## Bi2(SO4)3 in R-3c, O vacancy, in the growth that favours it most
ML-r²SCAN with HSE06 band edges results
remark: further charges may be stable
midgap formation energy: 0.85 eV

## wadeite (K₂ZrSi₃O₉), Ba dopant on a K site, growth conditions most conducive to defect formation
ML-r²SCAN with HSE06 band edges results
remark: further charges may be stable
midgap formation energy: -0.90 eV

## Ba2CaWO6 in I4/m, Tm on Ca's site, in the growth that favours it most
ML-r²SCAN with HSE06 band edges results
remark: further charges may be stable
midgap formation energy: -1.70 eV

## Ga7Ta3O18 in P1, Ti on Ta's site, in the growth that favours it most
ML-r²SCAN with HSE06 band edges results
remark: further charges may be stable
midgap formation energy: 0.46 eV

## ScGa₃N₄ in Cm, no. 8, Mg dopant on a Sc site, growth conditions most conducive to defect formation
ML-r²SCAN with HSE06 band edges results
remark: further charges may be stable
midgap formation energy: -0.03 eV

## BaTiP₂S₈ in P-3, no. 147, antisite P on the Ba sublattice, growth conditions most conducive to defect formation
ML-r²SCAN with HSE06 band edges results
remark: further charges may be stable
midgap formation energy: 1.91 eV

## BaGeO₃ in C2/c, no. 15, K dopant on a Ba site, growth conditions most conducive to defect formation
ML-r²SCAN with HSE06 band edges results
remark: further charges may be stable
midgap formation energy: 0.52 eV

## Dy₃SbS₆ in Cmc2₁, no. 36, Dy vacancy defect, growth conditions most conducive to defect formation
ML-r²SCAN+rVV10 with HSE06 band edges results
remark: further charges may be stable
midgap formation energy: 1.04 eV